Formula; Functional; Remark; Static dielectric constant
glassy 52.7Al2O3-47.3MgO (mol%); ML-DFT (r2SCAN); a learned potential made the glass; 8.7
amorphous B52H18C18N12 at 2.240 g/cm³; ML-DFT (r2SCAN); a learned potential made the glass; 9.8
amorphous Hf43Al32Nb25 oxide; ML-DFT (r2SCAN); a learned potential made the glass; 16.7
glassy As37Ge22Ta41; ML-DFT (r2SCAN); a learned potential made the glass; 18.9
glassy As38P6Co27Te29; ML-DFT (r2SCAN); a learned potential made the glass; 21.2
amorphous Ga42Al13Ge10Se35; ML-DFT (r2SCAN); a learned potential made the glass; 15.2
amorphous Si66B34 oxynitride with 35% N; ML-DFT (r2SCAN); a learned potential made the glass; 4.77
glassy 65.3SiO2-17.6TiO2-13.5BaO-3.6B2O3 (mol%); ML-DFT (r2SCAN); a learned potential made the glass; 6.93